Estimates, from a fitted model

For each compound: ML-estimated index n; ML-estimated band gap [eV]
(AsH$_4$)$_2$PdBr$_6$: 1.97 2.56
LiZnF$_3$: 1.47 7.84
Yb$_2$GeO$_5$: 1.85 4.35
Mg$_3$Li$_2$Zn$_6$WO$_{13}$: 1.95 3.70
Ca$_{0.304}$Ag$_{0.076}$Sr$_{0.31}$Ba$_{0.31}$F$_2$: 1.44 5.14
LaTiIO$_4$: 2.26 2.58
EuHg2N2F: 2.65 1.53
InP$_{0.08}$As$_{0.92}$: 3.49 0.45
Ca2GeSe4: 2.32 2.08
BaClF$_4$NaNi: 1.53 4.60